# Values estimated by a neural network for known or invented materials

crystal; symmetry; case; theory; remark; result
Ba3SiS5; Pnma; potassium-for-barium substitution; an ML model of the study of a defect (r²SCAN+rVV10, against HSE06's band edges); further charges may be stable; defect's formation energy in mid-gap, under the growth that favours it -0.76 eV
AlFe4Pt5; P4/mmm; (Fe_Al + Al_Fe) defect complex, charge: 0; ML-DFT-r2SCAN; -; energy to exchange two nearby atoms 0.30 eV
A-site-ordered perovskite strontium copper titanate; -; evaluated at temperature T = 300 K; ML-DFT-r2SCAN; -; isotopically pure lattice thermal conductivity 6.1 W/(m K)
Ba2Nb5V3O11N; Amm2; -; ML-DFT-r2SCAN; -; estimated band gap 0.00 eV
amorphous Ba2Sc2O5 on monolayer MoSe2; -; -; ML-r²SCAN with hybrid band edges; "a learned potential made the glass; this method failed a lab check"; electron barrier 3.13 eV
YPd9Al2; P4/mmm; -; ML-DFT-r2SCAN; -; energy of formation -0.69 eV/atom
junction between PbSn0.5Ti0.5O3 and Ba0.5Pb0.5ZrO3, pseudomorphic on SrTiO3(001); -; -; an ML model of a dielectric-dependent hybrid + SOC; this method failed a lab check; electron barrier from the first layer into the second 0.70 eV
FeC5; P-3m1; -; ML-DFT-r2SCAN; -; plasma frequency 4.09 eV
P0.7La0.3O1.5 on Si; -; -; ML-r²SCAN with hybrid band edges; "a learned potential made the glass; this method failed a lab check"; electron barrier 3.40 eV
amorphous AlMgOx (Al:Mg = 90:10); -; -; ML-r²SCAN+rVV10; a learned potential made the glass; Young's modulus 156 GPa
1L-SnO supported on Fe(100); -; -; ML-r²SCAN+rVV10; -; unrelaxed work of separation 1.75 J/m²
MgSnI4; C2/m; -; ML-DFT-HSE06; -; estimated band gap 2.52 eV
V5B4; Immm; -; ML-DFT-r2SCAN; -; energy of formation -0.79 eV/atom
ScAlGa2O6; Cmc21; (021) surface; ML-DFT-r2SCAN; -; surface energy 1.24 J/m2
BiMnS2Cl; Pnma; -; ML-DFT-r2SCAN; -; energy of formation -0.93 eV/atom
Ti2AlN(0001)/CsF(110) Schottky contact; -; -; ML-r²SCAN+rVV10 with HSE06 band edges; this method failed a lab check; electron barrier 1.11 eV
ordered CaZr0.5Ti0.5SiO5; P-1; erbium-for-calcium substitution; ML-DFT-HSE06; "further charges may be stable; 4f levels left out"; transition level above valence band (+1/0) 3.98 eV
Sc9Nb3C3N16; P4/mmm; -; ML-DFT-r2SCAN; -; estimated band gap 0.00 eV
CsAg2AsCl8; P-1; -; ML-DFT-HSE06; -; estimated band gap 0.88 eV
Li2PbTeO6; R-3; -; ML-DFT-HSE06; -; estimated band gap 2.81 eV
LaSi3Bi3TeO11; R3; -; ML-DFT-r2SCAN; -; mean lattice thermal conductivity with one isotope of each element at 300 K by the Boltzmann equation in r2SCAN 0.89 W/(m K)
amorphous Si0.5Ga0.5O1.5N0.17 on GaN; -; -; ML-r²SCAN with hybrid band edges; "a learned potential made the glass; this method failed a lab check"; electron barrier 1.96 eV
NaMn5Cl12; P1; -; ML-r²SCAN+U+rVV10; -; mean electron mass 9.5 m_e
junction between NaTaO3 and KTaO3, pseudomorphic on CaTiO3(001); -; -; an ML model of a dielectric-dependent hybrid + SOC; this method failed a lab check; electron barrier from the first layer into the second -0.50 eV
MgAl2O4(111) grown on InSe(0001) (P63/mmc); -; -; ML-r²SCAN+rVV10; this method failed a lab check; work of separation 0.76 J/m²
MgGaAt5; P21/m; -; ML-DFT-HSE06; -; electronic permittivity 5.33
1L-phosphorene supported on NiAl(110); -; -; ML-r²SCAN+rVV10 with HSE06 band edges; this method failed a lab check; electron barrier 0.46 eV
(011)-oriented Cs2PtS2 surface; Immm; from the bulk band edges; ML-DFT-HSE06; -; ionization energy 3.01 eV
bilayer bismuth (group 64); -; -; ML-r²SCAN+rVV10; this method failed a lab check; work of separation 0.374 J/m²
1L-SnSe2 supported on Pd(110); -; -; ML-r²SCAN+rVV10 with HSE06 band edges; this method failed a lab check; electron barrier 0.18 eV
(101)-oriented ordered AgIn0.5Al0.5Te2 surface; I-42m; from the bulk band edges; ML-DFT-HSE06; -; ionization energy 5.50 eV
amorphous La-Si-Ta-O-N (cation ratio La:Si:Ta = 54:39:7, N/(N+O) = 0.06); -; -; an ML model of a learned potential; -; density 5.21 g/cm³